crystal  theory  remark  result
CaS(100)/YOF(0001) stack  ML-r2SCAN+rVV10 with HSE06 band edges  -  valence-band edge of the film above that of the substrate 2.41 eV
amorphous Si92Sr8 oxynitride with 45% N  ML-r2SCAN+rVV10  a learned potential made the glass  ρ 2.84 g/cm3